Properties predicted by machine learning for known or invented materials (not first-principles results):

With ML-r²SCAN+rVV10, we obtain for the (1 1 0) face of Ag₂WSnSe₄ (space group I222, #23) an ionization potential of 5.03 eV.

Calculations on the (0 1 1) face of GaNbO₃ (space group Pc, #7) with ML-r²SCAN yield an ionization potential of 5.32 eV.

With ML-HSE06, we obtain for the (0 1 0) face of Lu₂Zr₂O₇ (space group Cmcm, #63) (from the bulk band edges) an ionization potential of 7.80 eV.

Calculations on Ga at infinite dilution in bcc W with ML-r²SCAN yield a heat of solution from its element of 0.75 eV.

With ML-HSE06, we obtain for Rb3AuH4 (space group P1) a predicted band gap of 3.01 eV.

With ML-r²SCAN+U, with HSE06's ε∞, we obtain for Te3TiO8 (space group Pm) a static dielectric constant of 28.6.

With ML-r²SCAN, we obtain for the (Zr_Ru + Ru_Zr) defect complex in Zr₃Ru₂Ga₄ (space group C2/m, #12) (charge: 0) an energy to exchange two nearby atoms of 1.58 eV.

With ML-HSE06, we obtain for Au₂P₂S₆ (space group C2/m, #12) a predicted band gap of 0.84 eV.